Machine-learning estimates, not calculations

ML-estimated r²SCAN+rVV10 gives ZrSi2(001) on a CaMg2Bi2(10-11) substrate (remark: this method failed a lab check: work of separation) a W_sep of 0.87 J/m2.
ML-estimated r²SCAN+rVV10 gives Ta(110) on MoO2(010) (remark: this method has passed no lab check, and failed one on pairs that react) a W_sep of 3.86 J/m2.
ML-estimated r²SCAN+rVV10 predicts that TiRu(111) on a Cu(110) substrate has a W_sep of 3.92 J/m2.
ML-estimated r²SCAN+rVV10 gives Nb3B2(110) on a Nb21S8(100) substrate a W_sep of 4.23 J/m2.